{"formula": "WMo3S8", "sg": "P-6m2, no. 187", "xc": "ML-r²SCAN+rVV10", "average linear thermal expansion coefficient at room temperature [ppm/K]": 7.0}
{"formula": "CaSiAs2", "sg": "I-42d, no. 122", "case": "interchange of one Ca atom and one Si atom, charge: 0", "xc": "ML-r2SCAN", "formation energy of a close antisite pair [eV]": 2.78}
{"formula": "(001)-oriented Sr6V3Ir3N5 surface", "sg": "P4/mmm, no. 123", "xc": "ML-r2SCAN", "work function [eV]": 2.13}
{"formula": "Mg2SeS", "sg": "P3m1, no. 156", "case": "Mn_Mg, in the growth environment that most promotes this defect", "xc": "ML-r²SCAN with HSE06 band edges", "remark": "further charges may be stable", "midgap formation energy [eV]": -0.04}
{"formula": "MnPd2Ge", "sg": "P4_2/mnm, no. 136", "xc": "ML-r2SCAN", "formation energy [eV atom⁻¹]": -0.41}
{"formula": "cubic KI (110)/orthorhombic FeSe2 (001) interface", "xc": "ML-r²SCAN+rVV10", "remark": "this method failed a lab check", "interfacial work of separation [J m⁻²]": 0.40}
{"formula": "Cr", "sg": "Im-3m, no. 229", "case": "dilute Ru impurity", "xc": "ML-r2SCAN", "solution enthalpy referenced to the pure solute element [eV]": 0.41}
{"formula": "Y3LuPo4H4", "sg": "I41/amd", "xc": "ML-r2SCAN", "shear modulus G [GPa]": 33.5}
{"formula": "PbMg39O40", "sg": "C2/m", "xc": "ML-r²SCAN and HSE06", "high-frequency relative permittivity": 3.10}
{"formula": "RuNbO4", "sg": "I41md", "xc": "ML-r²SCAN+U", "bulk modulus [GPa]": 252}
{"formula": "Mg4AuZn", "sg": "I422, no. 97", "xc": "ML-r2SCAN", "bulk modulus [GPa]": 58}
{"formula": "Ta2Si", "sg": "Fddd", "xc": "ML-r2SCAN", "formation energy [eV atom⁻¹]": -0.57}
{"formula": "Ca12HfW23O60", "sg": "Cm, no. 8", "xc": "ML-r2SCAN", "formation energy [eV atom⁻¹]": -2.49}
{"formula": "(20-1)-oriented Ca2ZnGa3 surface", "sg": "Cm, no. 8", "xc": "an ML model of the study of adsorption in HSE06 (starting from r²SCAN's structures)", "F adsorption energy (HSE06) [eV]": -2.12}
{"formula": "Cmcm HfSi2(021) on I4/mmm ZrH2(112)", "xc": "ML-r²SCAN+rVV10", "remark": "this method failed a lab check", "interfacial work of separation [J m⁻²]": 2.21}
{"formula": "CsCa4Nb5WO20", "sg": "P-1", "case": "(2-10) surface", "xc": "ML-r2SCAN", "IP [eV]": 6.45}